This document contains no calculations or measurements, only machine-learned estimates of what each named method would give. Some random noise has been added.

Here the defect-defect binding energy for a defect pair in rutile TiO2 with Nb at an interstitial site next to a single O vacancy (remark: all defects neutral) is given by estimated HSE06 as -0.8 eV.
With the estimated HSE06 functional, the pairing energy (isolated neutral defects minus neutral pair, positive if bound) for the nearest-neighbour pair of Cr on a host lattice site and one Mn atom in place of a host Ge atom in germanium works out to 2.2 eV.
Estimated HSE06 | one F atom in an interstitial position trapped by the AlV cluster in Ge | capture energy (drop in energy on adding one neutral interstitial to the neutral cluster) | about 2.6 eV
For the interstitial-to-cluster binding energy of interstitial Ni added to the N4V cluster in silicon (remark: all defects neutral), estimated HSE06 yields about 0.8 eV.
